Calculated results with some random noise added

monoclinic HfO2, strontium atom occupying a hafnium site beside sulfur on the oxygen site / approximate HSE06 (remark: the host may rearrange around Sr_Hf(0)) / charge-neutral pair binding energy 3.22 eV